Surrogate-model predictions

[surrogate HSE06] polar orthorhombic HfO2 (space group Pca21, orthorhombic), niobium at the hafnium position next to phosphorus at the hafnium position (Nb_{Hf}–P_{Hf}): association energy ((Nb_{Hf}-P_{Hf})^2+ from Nb_{Hf}^1+ + P_{Hf}^1+, energy cost of separating the pair) = 0.36 eV
[ML-estimated HSE06] alpha-GaN, carbon at the gallium position next to a carbon interstitial (C_{Ga}–C_{i}): association energy ((C_{Ga}-C_{i})^0 from C_{Ga}^1+ + C_{i}^1-, energy cost of separating the pair) = 3.41 eV
[ML-HSE06] 4H-SiC, boron at the carbon position next to potassium at the silicon position (B_{C}–K_{Si}): association energy ((B_{C}-K_{Si})^3+ from B_{C}^1+ + K_{Si}^1+ + h⁺, energy cost of separating the pair) = 2.68 eV